# Approximate values from a learned model (not simulated directly)

compound	space group	method	electron density of states mass [m_e]
Be4MnTe5	Cm	ML-r2SCAN meta-GGA	1.7